Values estimated by a neural network for known or invented materials (not first-principles results):

With ML-DFT (r2SCAN), we obtain for BiO₄Ru₂ (space group I4₁/a) an interband contribution to ε_2 at 0.75 eV of 12.7.

With ML-DFT (r2SCAN), we obtain for Pd₂Pt₉Sb₂Si₅Sm (space group Cmc2₁) a best-axis ρλ of 23.0 ×10⁻¹⁶ Ω m².